Predictions of a model fitted to DFT for real and hypothetical materials

amorphous Ga34Ge21Sb3Se42 by ML-r2SCAN+rVV10 (remark: a learned potential made the glass) => elastic modulus 50.6 GPa
B0.47Ti0.28Hf0.15Zr0.1O1.765 glass by ML-r2SCAN+rVV10 (remark: a learned potential made the glass) => elastic modulus 88 GPa
glassy Nb15Si22W63 by ML-r2SCAN meta-GGA (remark: a learned potential made the glass; the modulus is about 15% above a fully relaxed glass's) => elastic modulus 221 GPa
amorphous N91Nb9 oxide by ML-r2SCAN+rVV10 (remark: a learned potential made the glass) => elastic modulus 38.5 GPa
amorphous Si60Nb40 oxide by ML-r2SCAN+rVV10 (remark: a learned potential made the glass) => elastic modulus 58 GPa
amorphous Al61N11H14C14 at 2.728 g/cm³ by ML-r2SCAN+rVV10 (remark: a learned potential made the glass) => elastic modulus 192 GPa
amorphous Si52Y24B24 oxide by ML-r2SCAN+rVV10 (remark: a learned potential made the glass) => elastic modulus 68 GPa
amorphous Hf88Sr12 oxynitride with 27% N by ML-r2SCAN+rVV10 (remark: a learned potential made the glass) => elastic modulus 139 GPa
Ge33S9Se6Te52 glass by ML-r2SCAN+rVV10 (remark: a learned potential made the glass) => elastic modulus 21.6 GPa
W0.67Ta0.33O2.835 glass by ML-r2SCAN+rVV10 (remark: a learned potential made the glass) => elastic modulus 47.9 GPa
As36Se49Te15 glass by ML-r2SCAN+rVV10 (remark: a learned potential made the glass) => elastic modulus 15.6 GPa
amorphous Te52Si19S29 by ML-r2SCAN+rVV10 (remark: a learned potential made the glass) => elastic modulus 15.3 GPa